{"compound": "ML PbI₂/Pt₃Sn (111) interface", "method": "ML-r²SCAN+rVV10 with HSE06 band edges", "remark": "this method failed a lab check", "n-SBH [eV]": 0.56}
{"compound": "BaAlO(BO₃)", "space_group": "No. 121", "method": "ML-HSE06", "clamped-ion dielectric permittivity ε(∞)": 2.55}
{"compound": "Rb3Na3Bi2", "space_group": "C2/c", "method": "ML-HSE06", "predicted band gap [eV]": 0.34}
{"compound": "monolayer PbI2 on RhTe2", "method": "ML-r²SCAN+rVV10", "unrelaxed work of adhesion [J/m^2]": 0.21}
{"compound": "non-crystalline niobium zirconium silicon oxide (Nb₀.₆Zr₀.₂Si₀.₂O₂.₃)", "method": "ML-r²SCAN with HSE06's shift", "remark": "a learned potential made the glass; this method failed a lab check", "predicted optical band gap E_g from the Tauc plot [eV]": 4.34}
{"compound": "KAt₃Cl₁₂", "space_group": "No. 2", "method": "ML-r²SCAN+rVV10", "E_f [eV per atom]": -0.64}
{"compound": "LaGa0.75In0.25O3/PbGeO3 on CaZr0.5Ge0.5O3(001)", "method": "an ML model of a dielectric-dependent hybrid + spin-orbit coupling", "remark": "this method failed a lab check", "valence band offset of LaGa₀.₇₅In₀.₂₅O₃ with respect to PbGeO₃ [eV]": -0.87}
{"compound": "K2Cs3FeO4", "space_group": "P21/c", "method": "ML-r²SCAN+U and HSE06", "clamped-ion dielectric permittivity ε(∞)": 3.17}
{"compound": "non-crystalline zirconium tungsten hafnium tellurium oxide (Zr₀.₄₉W₀.₃₁Hf₀.₁₃Te₀.₀₇O₂.₃₁)", "method": "ML-r²SCAN+rVV10", "remark": "a learned potential made the glass", "modulus of elasticity [GPa]": 81}
{"compound": "HfNbAl₂Fe₂IrRu", "space_group": "No. 216", "method": "ML-r²SCAN", "clamped-ion dielectric permittivity ε(∞)": 29.6}
{"compound": "ZrMn₂(213̄0) surface", "space_group": "No. 194", "method": "ML-r²SCAN", "surface formation energy [J/m^2]": 2.01}
{"compound": "BaCaAlNbO₆(311) surface", "space_group": "No. 216", "method": "ML-r²SCAN", "ionization energy [eV]": 5.40}
{"compound": "GaAs/In₀.₆₂₅Ga₀.₃₇₅As heterostructure, strained to InP (110)", "method": "ML-HSE06 + spin-orbit coupling", "remark": "this method failed a lab check", "valence band offset of GaAs with respect to In₀.₆₂₅Ga₀.₃₇₅As [eV]": 0.08}
{"compound": "Ba₂SrSc₂O₆", "space_group": "No. 139", "method": "ML-r²SCAN", "predicted band gap [eV]": 2.85}
{"compound": "Sr₂HgSbO₆", "space_group": "No. 9", "method": "ML-r²SCAN+rVV10", "E_f [eV per atom]": -1.98}
{"compound": "Be dissolved in Co (hcp) at 550 K", "method": "ML-r²SCAN", "free energy of grain boundary segregation [eV]": -0.28}